Surrogate-model predictions

Formula; Symmetry; System; Theory; Result
m-HfO2; -; complex of substitutional Mn on the Hf sublattice and a Co atom at an interstitial site; surrogate HSE06; association energy for Mn_Hf(-1) + Co_i(+2) → Mn_Hf–Co_i(+1) 1.35 eV
hexagonal La2O3; P-3m1; nearest-neighbour pair of one Zr atom in place of a host La atom and a single Fe atom replacing La; ML-predicted HSE06; binding energy (positive if they attract) (Fe_La(-1) + Zr_La(+1) → Fe_La–Zr_La(0)) 0.4 eV
wurtzite AlN; -; Ga at a site normally held by Al immediately neighbouring the C interstitial; ML-estimated HSE06; binding energy for all-neutral constituents 0.1 eV
β-Ga2O3; C2/m; Hf_Ga-C_i pair; ML-predicted HSE06; binding energy of the neutral pair 0.21 eV
m-ZrO2; -; 1NN complex of Fe substituting for Zr with Ge substituting for Zr; estimated HSE06; neutral-state association energy 0.23 eV
HfZrO4; Pc; interstitial F next to interstitial Hf, an ordered alloy; estimated HSE06; binding energy (positive if they attract) (F_i(-1) + Hf_i(-2) → F_i–Hf_i(-3)) 0.25 eV
InGaZnO4; P2/m; one Ca atom in place of a host In atom with the Lu-on-Ga substitution as its nearest neighbour, an ordered alloy; estimated HSE06; binding energy of the complex formed via Ca_In(0) + Lu_Ga(0) → Ca_In–Lu_Ga(0) 0.12 eV
silicon; -; empty Si lattice site directly beside interstitial C; estimated HSE06; complex binding energy for total charge +1 3.17 eV
h-BN; P63/mmc; nearest-neighbour configuration of Sn at a site normally held by B and the Mg-on-B substitution; ML-predicted HSE06; E_B (neutral) 3.18 eV
periclase (MgO); -; nearest-neighbor pair of a Mn_Mg substitution and Li at a Mg site; ML-HSE06; binding energy with pair and constituents neutral 2.58 eV
sphalerite-type CdTe; -; nitrogen at a tellurium site next to interstitial manganese; ML-estimated HSE06; association energy for N_Te(-1) + Mn_i(+1) → N_Te–Mn_i(0) 0.79 eV
wurtzite BeO; -; Cl on O's site next to Zr on Be's site; estimated HSE06; binding energy (positive if they attract) (Cl_O(+1) + Zr_Be(+1) → Cl_O–Zr_Be(+2)) -0.22 eV